Rough figures, taken from calculations and perturbed at random.

Approximate hybrid DFT (HSE06) puts the metastable transition level ε(0/1-) measured down from the CBM for interstitial H next to interstitial O in β-Si3N4 (P63/m) (remark: the host may rearrange around H_i–O_i(-1)) at 4.14 eV.
Here the metastable transition level ε(4+/3+) measured down from the CBM for the fluorine-nitrogen pair (F_O–N_O) in cubic yttrium oxide (#206) is given by approximate hybrid DFT (HSE06) as about 5.05 eV.
For the phosphorus-phosphorus pair (P_C–P_Si) in 4H-silicon carbide, we find the approximate hybrid DFT (HSE06) metastable transition level ε(1+/0) measured down from the CBM to be about 0.24 eV.
Approximate hybrid DFT (HSE06) puts the metastable transition level ε(1-/2-) measured down from the CBM for the vacancy-hydrogen pair (V_Zr–H_i) in ordered Hf0.5Zr0.5O2 (#7, chemically ordered alloy) at about 3.01 eV.
Turning to the strontium-strontium pair (Sr_La–Sr_La) in rhombohedral lanthanum aluminate (#167), the approximate hybrid DFT (HSE06) metastable transition level ε(0/1-) measured down from the CBM amounts to about 4.6 eV.
When the tellurium-vacancy pair (Te_Sb–V_Sb) in cubic gallium antimonide (remark: Te_Sb–v_Sb can rearrange into a lower defect) is treated with approximate hybrid DFT (HSE06), the metastable transition level ε(1-/2-) measured down from the CBM is 0.1 eV.
With the approximate hybrid DFT (HSE06) functional, the metastable transition level ε(1-/2-) measured down from the CBM for Ca on Al's site next to interstitial H in alpha-Al2O3 (R-3c) works out to about 3.10 eV.
Applied to the carbon-lithium pair (C_O–Li_i) in monoclinic gallium oxide (remark: the host may rearrange around C_O–Li_i(+3)), approximate hybrid DFT (HSE06) gives the metastable transition level ε(3+/2+) measured down from the CBM as 2.10 eV.
Turning to Lu on Hf's site next to Sn on Hf's site in monoclinic HfO2 (P21/c), the approximate hybrid DFT (HSE06) metastable transition level ε(1-/2-) measured down from the CBM amounts to about 0.5 eV.
Method: approximate hybrid DFT (HSE06); property: metastable transition level ε(4+/3+) measured down from the CBM; structure: C on O's site next to La on Zr's site in monoclinic ZrO2 (P21/c); value: about 3.62 eV.
What does approximate hybrid DFT (HSE06) give for the metastable transition level ε(0/1-) measured down from the CBM of the phosphorus-tin pair (P_C–Sn_C) in diamond (carbon) (remark: P_C–Sn_C(-1) may not be converged)? 1.81 eV.
Q: What is the approximate hybrid DFT (HSE06) metastable transition level ε(1-/2-) measured down from the CBM for the nitrogen-fluorine pair (N_O–F_i) in baddeleyite (zirconia) (remark: N_O–F_i can rearrange into a lower defect)? A: 3.23 eV.
For the boron-nitrogen pair (B_Ga–N_As) in zinc blende gallium arsenide (#216) (remark: B_Ga–N_As(-2) has rearranged away from the named sites), approximate hybrid DFT (HSE06) gives the metastable transition level ε(1-/2-) measured down from the CBM as about 1.05 eV.
If approximate hybrid DFT (HSE06) is used for Al on Zr's site next to C on O's site in monoclinic ZrO2 (P21/c), the resulting metastable transition level ε(4+/3+) measured down from the CBM is 4.1 eV.
